Within ML-r²SCAN, Pd14MnV (P4/mmm) is found to have an estimated band gap Eg of 0.00 eV.

Within ML-r²SCAN, CrVO4-type thallic phosphate is found to have an estimated band gap Eg of 1.54 eV.